Estimated by a model fitted to DFT

Within estimated r²SCAN+rVV10, LiCoO2(10-14) (R-3m) covered by NaLuS2(10-14) (R-3m) is found to have a work of separation of 0.58 J m⁻².

Li(100) (Im-3m) covered by BaPd(010) (Cmcm) was studied in estimated r²SCAN+rVV10, where its work of separation equals 0.66 J m⁻².

Within estimated r²SCAN+rVV10, Ibam Ba2ZnBi2(110) on I4/mcm TlInSe2(100) is found to have a work of separation of 0.61 J m⁻².

Within estimated r²SCAN+rVV10, WSi2(110) (I4/mmm) covered by SiTe2(10-10) (P-3m1) is found to have a work of separation of 1.67 J m⁻².